Al5SbMn6 (Immm), (001) surface plane
functional: ML-r2SCAN
ΔE_H* (r2SCAN): -0.34 eV

Heusler SnFeRu2, (110) surface plane
functional: an ML model of the study of adsorption in HSE06 (starting from r2SCAN's structures)
energy of adsorption of OH from the Heyd–Scuseria–Ernzerhof (HSE06) functional: -0.23 eV

Zr5Ti5Co6C2 (I4mm), (103) surface
functional: an ML model of the study of adsorption in HSE06+D4 (starting from r2SCAN's structures)
OH adsorption energy (HSE06+D4): -2.61 eV

TiBN2 (Amm2), (010) surface
functional: ML-r2SCAN
ΔE_H* (r2SCAN): -0.20 eV

ZnNi2Si2 (P-3m1), (10-11) surface plane
functional: an ML model of the study of adsorption in HSE06+D4 (starting from r2SCAN's structures)
CO adsorption energy (HSE06+D4): -1.18 eV

Ta2ScHf2N4 (P-62m), (11-21) surface plane
functional: ML-RPBE
*COOH adsorption energy ΔE from RPBE: -2.34 eV

RhZn3Ge4 (P21/m), (012) surface
functional: an ML model of the study of adsorption in HSE06 (starting from r2SCAN's structures)
Ead of S using HSE06: -0.71 eV

ZnMn2O4 (zinc manganite) (Fd-3m), (211) surface plane
functional: ML-r2SCAN
ΔE_H* (r2SCAN): -0.94 eV

Mg30Ni3Co10 (R-3m), (0001) surface plane
functional: an ML model of the study of adsorption in HSE06+D4 (starting from r2SCAN's structures)
ΔE_H* (HSE06+D4): -0.69 eV

Rh3OsSn2Dy4 (C2/c), (111) surface plane
functional: ML-RPBE
DFT (RPBE) adsorption energy for C*: 1.76 eV

AlCuMn2 (P4/mmm), (111) surface plane
functional: ML-RPBE
*CO adsorption energy ΔE from RPBE: -1.12 eV

In7Ni5Y (Imm2), (001) surface plane
functional: an ML model of the study of adsorption in HSE06 (starting from r2SCAN's structures)
energy of adsorption of NH3 from the Heyd–Scuseria–Ernzerhof (HSE06) functional: -0.92 eV

FeMgS (Imma), (101) surface plane
functional: an ML model of the study of adsorption in HSE06 (starting from r2SCAN+rVV10's structures)
energy of adsorption of CO from the Heyd–Scuseria–Ernzerhof (HSE06) functional: -1.45 eV

Au2AgCu5 (Pbam), (100) surface plane
functional: ML-RPBE
DFT (RPBE) adsorption energy for C*: 3.70 eV

Pd3V (I4/mmm), (001) surface plane
functional: ML-RPBE
DFT (RPBE) adsorption energy for N*: -0.31 eV

Al3Co4Ge (P4/mmm), (110) surface plane
functional: ML-r2SCAN
COOH adsorption energy (r2SCAN): -1.60 eV

W2Mn2Rb2N7 (P3), (10-11) surface plane
functional: an ML model of the study of adsorption in HSE06+D4 (starting from r2SCAN's structures)
ΔE_H* (HSE06+D4): -0.96 eV

TiCu2In7 (I4/mmm), (100) surface
functional: an ML model of the study of adsorption in HSE06 (starting from r2SCAN's structures)
energy of adsorption of CO from the Heyd–Scuseria–Ernzerhof (HSE06) functional: -1.32 eV

OsAuPd6 (P4/mmm), (103) surface plane
functional: ML-RPBE
DFT (RPBE) adsorption energy for H*: -0.46 eV

TiO (P-62m), (10-11) surface
functional: ML-RPBE
DFT (RPBE) adsorption energy for N*: -1.83 eV

PtNiMo (Pmmn), (102) surface plane
functional: an ML model of the study of adsorption in HSE06+D4 (starting from r2SCAN's structures)
CO adsorption energy (HSE06+D4): -2.20 eV

Ni4Pd9 (C2/m), (20-1) surface
functional: ML-RPBE
DFT (RPBE) adsorption energy for H*: -0.34 eV

Pd5Zn3YGd3 (Pm), (13-1) surface plane
functional: ML-r2SCAN
ΔE_O* (r2SCAN): -2.39 eV

Mo3Cr2Hf2 (P6/mmm), (0001) surface plane
functional: an ML model of the study of adsorption in HSE06+D4 (starting from r2SCAN's structures)
ΔE_H* (HSE06+D4): -1.16 eV